These calculated values have been blurred a little, so none is exact.

For substitutional Sn on Ge or Si sites at the Si₀.₅Ge₀.₅/Si(001) interface (sheet concentration of 1.69×10¹⁴ atoms/cm²) (remark: the alloy is an ordered stand-in), approximate r²SCAN gives the segregation energy (from the interior of Si) as about -0.08 eV.
The entry for O as an interstitial at the interface of GaAs on Ge(001) (0.78×10¹⁴ per cm²) (remark: a nearly equal site gives another shift) records the approximate r²SCAN segregation energy (from the interior of Ge) as about -0.1 eV.
Here the segregation energy (from the interior of Ge) for the Si₀.₅Ge₀.₅/Ge(001) heterojunction with H incorporated interstitially at the interface (sheet concentration of 1.55×10¹⁴ atoms/cm²) (remark: the alloy is an ordered stand-in) is given by approximate r²SCAN as -0.19 eV.
The segregation energy (from the interior of In0.5Ga0.5As) for phosphorus occupying the arsenic site at the boundary between the In₀.₅Al₀.₅As layer and the underlying In₀.₅Ga₀.₅As(001) (sheet concentration of 0.72×10¹⁴ atoms/cm²), according to approximate r²SCAN, is about -0.1 eV.
At the approximate r²SCAN level, the segregation energy (from the interior of Si) for Se in place of Ge or Si at the interface of Si0.5Ge0.5 on Si(001) (1.69×10¹⁴ per cm²) (remark: the alloy is an ordered stand-in) is -0.03 eV.
Question: For bismuth occupying the nitrogen site at the boundary between the AlN layer and the underlying GaN(0001) (sheet concentration of 2.85×10¹⁴ atoms/cm²), what is the segregation energy (from the interior of GaN) in approximate HSE06? Answer: 0.04 eV.
The approximate HSE06 prediction for the segregation energy (from the interior of Ge) of Ge on (001) Si with Sn substitution for either Ge or Si at the interface (sheet concentration of 1.69×10¹⁴ atoms/cm²) is about 0.02 eV.
